# Approximate values from a learned model for materials that may not exist

Crystal & Space group & System & Method & Remark & Result \\
\hline
AlCo$_{2}$Y$_{6}$ & Immm & - & ML-r²SCAN & - & estimated band gap 0.00 eV \\
CaLa2MgSc2Ag2 & P21/m & - & ML-r²SCAN & - & formation energy -0.11 eV per atom \\
Zr(0001)/ML MoSSe (S side down) & - & - & ML-r2SCAN+rVV10 with HSE06 band edges & this method failed a lab check & electron barrier 0.74 eV \\
SePb2 & I4/mcm & (101) surface & ML-r²SCAN & - & surface energy 0.25 J/m² \\
In$_{2}$MgLi$_{6}$ (10$\bar{1}$4) & R$\bar{3}$m & - & ML-r²SCAN & - & surface energy 0.67 J/m² \\
YSbTe & P4/nmm & - & ML-r2SCAN+rVV10 & - & shear modulus 37.7 GPa \\
CdMg$_{2}$SeO$_{2}$ & Cmc2$_{1}$ & - & ML-r2SCAN+rVV10 & - & mean lattice thermal conductivity with one isotope of each element at 300 K by the Boltzmann equation in r2SCAN 8.3 W/(m K) \\
CsCl(110) (Pm$\bar{3}$m)/Li$_{2}$O(111) (Fm$\bar{3}$m) & - & - & ML-r2SCAN+rVV10 with HSE06 band edges & - & valence offset (film less substrate) -1.80 eV \\